Estimates, from a fitted model

For each compound: ML-estimated band gap [eV]; ML-estimated enthalpy of formation ΔH_f [eV per atom]; ML-estimated Debye temperature [K]; ML-estimated Young's modulus [GPa]; ML-estimated shear modulus [GPa]
La2O5Se2Ti2: 1.3, -3.13, 340, 127, 49.2
Pr4O4BrF3: 5.3, -3.96, 330, 125, 49.7
CaNbCsO4: 4.9, -2.93, 300, 64, 24.8
Br10K4ORu2: 1.1, -1.22, 140, 18.3, 7.0
AgBi0.25As0.75PbSe3: 1.0, -0.27, 160, 38.9, 15.1
NiO3Si: 4.7, -2.38, 660, 200, 79
BrFeS4Zn3: 2.0, -0.89, 270, 60, 22.5
Cs2SnAs2S6: 2.1, -0.72, 180, 26.5, 10.7